ML estimates for known or invented materials:

With ML-r²SCAN and r²SCAN+rVV10, we obtain for Cs3Ga2Br9 (P63/mmc) a static dielectric constant of 6.34. With ML-r²SCAN+rVV10, we obtain for Dy(10-10) covered by CoAl(100) (remark: this method failed a lab check) a work of separation of 4.48 J/m². Calculations on As hopping between interstitial positions in orthorhombic ordered AlSb0.25As0.75 (Cmc21, #36) (path: the easiest) with ML-r²SCAN+rVV10 on a learned potential's paths yield a migration barrier of 0.77 eV. With ML-r²SCAN with HSE06 band edges, we obtain for the YZn12–4H-SiC(0001) interface (remark: this method failed a lab check) an electron barrier of 1.44 eV. With ML-HSE06, we obtain for monoclinic Fe(C4H8O2)Br2·2H2O (P21/c, #14) a predicted band gap of 3.88 eV. With ML-r²SCAN+D4, we obtain for orthorhombic La4SbS4I(131) surface (Cmmm, #65) an ionization potential of 4.19 eV. Calculations on orthorhombic LaAg12B6 (lanthanum silver boride) (Cmc21, #36) with ML-r2SCAN yield a shear modulus of 38.1 GPa. Calculations on the (100) surface of monoclinic CuFeSc2O6 (copper iron scandium oxide) (P2/m, #10) with ML-r2SCAN yield a surface energy of 1.18 J/m². Calculations on the P_O defect in trigonal Sr2Zn2O2SeS (P3m1, #156) with ML-r²SCAN with HSE06 band edges (remark: further charges may be stable) yield a transition level above valence band (0/-1) of 1.69 eV. Calculations on monoclinic scandium tantalate (ScTaO4) (P2/c, #13) with ML-HSE06, on the structure from r²SCAN yield an electronic permittivity in HSE06 of 4.29. Calculations on Se vacancy in NaAlSe2 (Pna21) with ML-DD-RSH-CAM (remark: further charges may be stable) yield a transition level above valence band (0/-1) of 4.09 eV. With ML-PBEsol, we obtain for hexagonal TiNbCAs (P63mc, #186) a formation energy of -0.90 eV per atom. With ML-r2SCAN, we obtain for trigonal La3Bi2O (lanthanum bismuth oxide) (P-3m1, #164) a formation energy of -1.80 eV per atom. With ML-r²SCAN with HSE06 band edges, we obtain for the Br_O defect in hexagonal dysprosium oxide (at the allowed chemical potentials that minimize its formation energy) (remark: further charges may be stable) a formation energy with Fermi level in mid gap of 0.80 eV. Calculations on a solid solution of gallium in copper at a temperature of 500 K with ML-r2SCAN yield a free energy of segregation to grain boundaries of -0.23 eV. With ML-r2SCAN, we obtain for amorphous 66GeO2-34SrO (mol%) (remark: a learned potential made the glass) a formation energy of -2.44 eV/atom. With ML-r2SCAN, we obtain for hexagonal CaAuP (calcium gold phosphide) (P63/mmc, #194) a plasma frequency of 1.29 eV. Calculations on CaTiTeO6 (P312) (temperature: 300) with ML-r2SCAN yield a mean lattice thermal conductivity with one isotope of each element at 300 K by the Boltzmann equation in r2SCAN of 7.2 W/(m K). With ML-r2SCAN, we obtain for rhombohedral Ba7Ru8O24 (barium ruthenium oxide) (R3m, #160) a bulk modulus of 122 GPa. Calculations on a film of hexagonal MoTe2(0001) on tetragonal BaTiO3(100) with ML-r²SCAN+rVV10 with HSE06 band edges yield a valence offset (film less substrate) of 1.92 eV. Calculations on amorphous 86.5SiO2-8.1Na2O-5.4TiO2 (mol%) with ML-r²SCAN+rVV10 (remark: a learned potential made the glass) yield a Young's modulus of 59 GPa. With ML-r2SCAN, we obtain for the a-HfO2–crystalline W3TaN4 interface (remark: a learned potential made the glass; this method failed a lab check) an effective work function of 4.75 eV. Calculations on Fe73B15Hf12 metallic glass with ML-r2SCAN (remark: a learned potential made the glass) yield a density of 8.86 g/cm³. Calculations on the Rh2Si–GaN(0001) interface with ML-r²SCAN with HSE06 band edges (remark: this method failed a lab check) yield an electron barrier of 1.22 eV.